Surrogate-model predictions for possibly hypothetical materials

At the ML-HSE06+SOC level, the junction between ZnSe and In0.25Ga0.75As, (110) orientation, at the in-plane lattice constant of Ge (remark: this method failed a lab check) shows a valence band lineup (first layer measured from the second layer) of -1.09 eV.
At the ML-HSE06+SOC level, Al0.0625Ga0.9375Sb/AlAs0.3125Sb0.6875 on In0.375Ga0.625Sb(001) (remark: this method failed a lab check) shows a valence band lineup (first layer measured from the second layer) of 0.46 eV.
At the ML-HSE06+SOC level, the junction between In0.3125Al0.6875N and GaN, (0001) orientation, at the in-plane lattice constant of ZnO (remark: this method failed a lab check) shows a valence band lineup (first layer measured from the second layer) of -0.10 eV.
At the ML-HSE06+SOC level, the junction between GaAs0.125P0.875 and Ge, (001) orientation, at the in-plane lattice constant of GaAs (remark: this method failed a lab check) shows a valence band lineup (first layer measured from the second layer) of -0.79 eV.
At the ML-HSE06+SOC level, the junction between Al0.4375Ga0.5625Sb and In0.6875Al0.3125As0.75Sb0.25, (001) orientation, at the in-plane lattice constant of InAs (remark: this method failed a lab check) shows a valence band lineup (first layer measured from the second layer) of 0.35 eV.
At the ML-HSE06+SOC level, the junction between GaAs0.375Sb0.625 and AlAs, (001) orientation, at the in-plane lattice constant of GaP0.25Sb0.75 (remark: this method failed a lab check) shows a valence band lineup (first layer measured from the second layer) of 0.86 eV.
According to ML-HSE06+SOC, Al0.3125Ga0.6875As0.9375Sb0.0625/Al0.5Ga0.5As0.5P0.5 on In0.3125Ga0.6875As(110) (remark: this method failed a lab check) has a valence band lineup (first layer measured from the second layer) of 0.32 eV.
According to ML-HSE06+SOC, the junction between Al0.5Ga0.5As and Al0.25Ga0.75As, (001) orientation, at the in-plane lattice constant of Al0.625Ga0.375As (remark: this method failed a lab check) has a valence band lineup (first layer measured from the second layer) of -0.15 eV.
According to ML-HSE06+SOC, the junction between ZnSe0.6875Te0.3125 and GaAs, (110) orientation, at the in-plane lattice constant of GaAs (remark: this method failed a lab check) has a valence band lineup (first layer measured from the second layer) of -0.37 eV.
At the ML-HSE06+SOC level, the junction between In0.0625Ga0.9375As0.8125Sb0.1875 and GaP0.875Sb0.125, (001) orientation, at the in-plane lattice constant of GaAs (remark: this method failed a lab check) shows a valence band lineup (first layer measured from the second layer) of 0.38 eV.
At the ML-HSE06+SOC level, the junction between In0.9375Ga0.0625P and In0.375Al0.625As0.75Sb0.25, (001) orientation, at the in-plane lattice constant of InP (remark: this method failed a lab check) shows a valence band lineup (first layer measured from the second layer) of -0.47 eV.
According to ML-HSE06+SOC, the junction between In0.6875Al0.3125As0.5P0.5 and InP, (001) orientation, at the in-plane lattice constant of In0.5Ga0.5As (remark: this method failed a lab check) has a valence band lineup (first layer measured from the second layer) of 0.10 eV.
According to ML-HSE06+SOC, InAs0.0625P0.9375/Al0.0625Ga0.9375As0.5625Sb0.4375 on InAs(110) (remark: this method failed a lab check) has a valence band lineup (first layer measured from the second layer) of -0.67 eV.
According to ML-HSE06+SOC, the junction between In0.625Al0.375P and Si0.46875Ge0.53125, (110) orientation, at the in-plane lattice constant of Ge (remark: this method failed a lab check) has a valence band lineup (first layer measured from the second layer) of -0.80 eV.
According to ML-HSE06+SOC, Hg0.5625Cd0.4375Te/Hg0.1875Cd0.8125Te on MgTe(001) (remark: this method failed a lab check) has a valence band lineup (first layer measured from the second layer) of 0.17 eV.
According to ML-HSE06+SOC, the junction between In0.5Al0.125Ga0.375As and In0.4375Al0.3125Ga0.25As, (001) orientation, at the in-plane lattice constant of InP (remark: this method failed a lab check) has a valence band lineup (first layer measured from the second layer) of 0.09 eV.